Estimates, from a fitted model

Each compound, then its ML-estimated coefficient of thermal conductivity [W/(m K)]
Cd$_{10}$GeAs$_8$: 1.7
CdTe$_3$: 0.65
Ga$_6$FeSe$_2$: 3.5
CrAs1.8P0.2: 3.6
LaZn0.54Cd0.06Sb2: 7.2
Fe4HoB3O10: 2.7
Cd8GeSn3: 23
BaTi4Pd3O12: 3.0
Y$_{0.99}$Sc$_{0.01}$VS$_4$: 2.5
K$_3$NbS$_4$: 1.3
Na$_2$Mn$_3$As$_3$: 4.2
GeTe$_5$: 3.4
Ca$_{2.97}$Fe$_{0.03}$Al$_2$Ge$_3$Te$_{12}$Rb$_{0.28}$: 0.67
Co$_2$Ge$_3$: 11
H$_6$N$_5$S$_5$Br$_2$ [No. 14]: 1.8
TiCoP: 11